Learned estimates of DFT results for possibly hypothetical materials

With an ML model of a dielectric-dependent hybrid + spin-orbit coupling, we obtain for the interface of β-(Al0.375Ga0.625)2O3 with β-(Al0.75Ga0.25)2O3 (substrate: β-Al0.25Ga1.75O3(−201)) (remark: this method failed a lab check) a valence band offset of β-Al0.75Ga1.25O3 with respect to β-Al1.5Ga0.5O3 of 0.3 eV.
Calculations on the interface of PbHf0.75Sn0.25O3 with KNbO3 (substrate: KNbO3(001)) with an ML model of a dielectric-dependent hybrid + spin-orbit coupling (remark: this method failed a lab check) yield a valence band offset of PbHf0.75Sn0.25O3 with respect to KNbO3 of 0.6 eV.